Estimates from a network trained on simulations for possibly hypothetical materials (not calculations).

CoPd$_{2}$ (Cmmm) by ML-r2SCAN → predicted band gap 0.00 eV
InNiPd$_{6}$ (P4/mmm) by ML-r2SCAN → bulk modulus 172 GPa
CsRb2Al3Si14 (Cc), (101) surface by ML-r²SCAN+rVV10 → ionization potential 3.55 eV
Ge$_{2}$La$_{2}$Te$_{5}$ (P$\bar{3}$m1) by ML-r²SCAN+rVV10 → mean linear thermal expansion at 300 K 17.0 ppm/K